Estimates, from a fitted model

Columns: ML-estimated band gap [electron-volts]; ML-estimated bulk modulus [GPa]; ML-estimated atomic volume [Å³/atom]; ML-estimated formation enthalpy [eV/atom]
Na2ZnSi, 0.81, 31.6, 23.4, -0.12
Ga6Fe4TeSe12S3, 1.35, 39.7, 23.6, -0.64
GdZn2B5O11, 6.24, 174, 9.39, -2.8
Fe2RhP3Se12, 1.05, 30.7, 23.9, -0.30
Bi2TeS2 (R-3m), 0.35, 41.8, 28.2, -0.27
Ba2CO4, 5.52, 60, 16.66, -2.7
Ge2Al2Te2Se3, 1.58, 30.9, 27.2, -0.56
Li2WSeO6, 4.36, 46.4, 12.17, -1.9
WS1.69Se0.31, 1.99, 58, 18.24, -0.9
HfZnN2, 2.69, 187, 12.16, -1.2
EuTlPS4, 2.20, 27.1, 25.6, -1.1
Ag2Cr3O10 (P21/c, monoclinic), 1.55, 39.7, 13.54, -1.3
Na1.4Rb0.6SiTe3, 1.71, 16.0, 33.9, -0.71
Zn0.4Sb0.6, 0.64, 53, 26.2, -0.10
La2Si3GeSO10, 4.73, 111, 13.73, -3.1
K2Ba3C3O9F2 (P63/mmc, hexagonal), 6.10, 49.1, 15.78, -2.6
TlLiZnS2 (I4/mmm, tetragonal), 2.33, 36.3, 20.8, -0.9
YbBTeO2, 2.06, 52, 17.49, -2.5
RbCrS2, 1.81, 61, 21.2, -1.2
Ti0.3CoRh0.7O3 (R-3), 1.21, 196, 10.10, -1.6
HoGaO3, 5.09, 188, 11.61, -3.1
Rb2ZrBr6, 3.41, 13.1, 34.1, -1.9
SrSbAu0.22Cu0.78, 0.74, 53, 26.2, -0.76
Cs0.98Rb0.02InS2, 3.44, 23.8, 32.1, -1.2